Machine-learning estimates, not calculations

With ML-predicted HSE06, we obtain for substitutional N on the O site paired with the Ca_Zn substitutional defect at nearest-neighbour distance in InGaZnO4 (P2/m) (an ordered alloy) a pair binding energy (Ca_Zn(0) + N_O(+4) → Ca_Zn–N_O(+4)) of -0.33 eV.

With ML-estimated HSE06, we obtain for a vacancy on the P site beside Be in place of one Ga atom in zinc-blende GaP a pair binding energy for a Fermi level at the valence band's top of 1.44 eV.

With ML-HSE06, we obtain for the first-neighbour pair formed by the V_Zr defect and the Be-on-Zr substitution in monoclinic ZrO2 a stabilization energy of the pair in Be_Zr(-2) + v_Zr(-2) → Be_Zr–v_Zr(-4) of 0.59 eV.

With ML-predicted HSE06, we obtain for a nearest-neighbor pair of a P_Ga substitution and a P atom occupying an As site in CuAu-I ordered InGaAs2 (P-4m2) (an ordered alloy) a binding energy for P_As(0) + P_Ga(+2) → P_As–P_Ga(+2) of 0.01 eV.